Output of a DFT surrogate for real and hypothetical materials (not simulated directly).

ML-r2SCAN+rVV10 predicts that GeTe3 in Pmm2 has an imaginary dielectric function ε_2 (interband only) at 1.25 eV of 28.2. ML-r2SCAN predicts that Co3Ga9In6Ir2Zr10 in P4/m has a quasi-static Q_LSPR (−ε_1/ε_2) at 633 nm of 0.00.